Output of a DFT surrogate for materials that may not exist:

ML-r2SCAN, quasi-harmonic to first order run on TaCoZn2 in #225 finished: mean linear thermal expansion coefficient at 300 K from r2SCAN = 11 ppm/°C
ML-r2SCAN, quasi-harmonic to first order run on Ba5Ta2Zn6Co2Si2 in #87 finished: mean linear thermal expansion coefficient at 300 K from r2SCAN = 14 ppm/°C
ML-r2SCAN, quasi-harmonic to first order run on Sm4GaBi3O12 in P42/mnm finished: mean linear thermal expansion coefficient at 300 K from r2SCAN = 5 ppm/°C
ML-r2SCAN, quasi-harmonic to first order run on TiV2Cr6B2N4 in #59 finished: mean linear thermal expansion coefficient at 300 K from r2SCAN = 6 ppm/°C
ML-r2SCAN run on Hf6Ga10As7N9 in #216 finished: direction-averaged coefficient of linear thermal expansion (CLTE) at 300 K = 7 ppm/°C
ML-r2SCAN, quasi-harmonic to first order run on Ti2Zn12Ge4O27 in #165 finished: mean linear thermal expansion coefficient at 300 K from r2SCAN = 8 ppm/°C
ML-r2SCAN, quasi-harmonic to first order run on Re2Sn3Bi3O16 in #4 finished: mean linear thermal expansion coefficient at 300 K from r2SCAN = 6 ppm/°C
ML-r2SCAN, quasi-harmonic to first order run on Mg2SiO4 in Pnma finished: mean linear thermal expansion coefficient at 300 K from r2SCAN = 9 ppm/°C
ML-r2SCAN, quasi-harmonic to first order run on KSrBP2O8 in #9 finished: mean linear thermal expansion coefficient at 300 K from r2SCAN = 12 ppm/°C
ML-r2SCAN, quasi-harmonic to first order run on NbV3Mo4 in #83 finished: mean linear thermal expansion coefficient at 300 K from r2SCAN = 6 ppm/°C
ML-r2SCAN run on Co3Ru in #187 finished: direction-averaged coefficient of linear thermal expansion (CLTE) at 300 K = 13 ppm/°C
ML-r2SCAN run on Pd3Al9Si in #194 finished: direction-averaged coefficient of linear thermal expansion (CLTE) at 300 K = 12 ppm/°C
ML-r2SCAN run on CaSc2O4 in #62 finished: direction-averaged coefficient of linear thermal expansion (CLTE) at 300 K = 10 ppm/°C
ML-r2SCAN run on YbNi4B in P6/mmm finished: direction-averaged coefficient of linear thermal expansion (CLTE) at 300 K = 11 ppm/°C
ML-r2SCAN run on Sr2SiB4Rh5Au2 in #69 finished: direction-averaged coefficient of linear thermal expansion (CLTE) at 300 K = 9 ppm/°C
ML-r2SCAN, quasi-harmonic to first order run on EuGe3 in #194 finished: mean linear thermal expansion coefficient at 300 K from r2SCAN = 20 ppm/°C